monoclinic InV(PO4)2 (space group C2/m) was studied in ML-r²SCAN+U+rVV10, where its G equals 63 GPa.
Within ML-r²SCAN, tetragonal Ti3NbSi3Ni2 (space group I-42m) is found to have a G of 96 GPa.
Ti3Au2Sn (space group P4/mmm) was studied in ML-r²SCAN, where its G equals 62 GPa.
rhombohedral Ba3MgO4 (space group R-3c) was studied in ML-r²SCAN, where its G equals 33.9 GPa.